formula; space group; functional; reflectivity (650 nm) [%]
CeOsB2; Pnma; ML-DFT-r2SCAN; 52.2
Zn4Cu4Au3; Immm; ML-DFT-r2SCAN; 84.8
CaNi5Si3 (calcium nickel silicide); No. 62; ML-DFT-r2SCAN; 58.2
La3Cu4Sr2Si2 (lanthanum copper strontium silicide); No. 146; ML-DFT-r2SCAN; 54.1
La3VBi4Au7 intermetallic; No. 99; ML-r2SCAN+rVV10; 55.5
VCrAu6 intermetallic; No. 187; ML-DFT-r2SCAN; 60.1
U4GaC2S; P-6m2; ML-DFT-r2SCAN; 53.3
MgScMo2Si2C; No. 8; ML-DFT-r2SCAN; 50.4
Zr2Ta2Ni intermetallic; No. 139; ML-DFT-r2SCAN; 63.2
Mg6Ag2Ga intermetallic; No. 12; ML-DFT-r2SCAN; 83.0
Ti2CrMg intermetallic; No. 123; ML-DFT-r2SCAN; 53.5
RhNiZn11; C2/m; ML-DFT-r2SCAN; 59.5
Cu5Ir3; R-3; ML-DFT-r2SCAN; 69.3
Sm3Sn6Ge2Pd10; P-3; ML-DFT-r2SCAN; 57.0
PtRhGe2 (platinum rhodium germanide); No. 26; ML-DFT-r2SCAN; 50.5
Y13Ge3Te3Se6S2; No. 12; ML-DFT-r2SCAN; 26.7
Ba2LaAu4Sn3 intermetallic; No. 115; ML-DFT-r2SCAN; 52.6
Nb6RhGa intermetallic; No. 139; ML-DFT-r2SCAN; 65.5
Ti4InC2P; No. 187; ML-DFT-r2SCAN; 49.5
CrCuIn5 intermetallic; No. 123; ML-DFT-r2SCAN; 73.1
HgSbAl; R3m; ML-r2SCAN+rVV10; 45.8
Sc4AsC2Cd; No. 187; ML-DFT-r2SCAN; 46.7
GaP2 (gallium phosphide); No. 129; ML-DFT-r2SCAN; 32.6
LaNi2CuAu4 intermetallic; No. 166; ML-DFT-r2SCAN; 60.9
YPt5Ni intermetallic; No. 63; ML-DFT-r2SCAN; 63.9
La2Zr24InPtN13; No. 187; ML-DFT-r2SCAN; 51.8
TiTaCrIr intermetallic; No. 216; ML-DFT-r2SCAN; 61.3
Sn4Ir3Al intermetallic; No. 139; ML-DFT-r2SCAN; 49.1
Sc6Ta3Ga9Tc2Pt6; Pmma; ML-DFT-r2SCAN; 53.1
AuSbIrSe3; Cmcm; ML-DFT-r2SCAN; 43.6
Mg3CrFe3Pd8 intermetallic; No. 191; ML-DFT-r2SCAN; 62.6
La3Ni2Pt7 intermetallic; No. 166; ML-DFT-r2SCAN; 60.5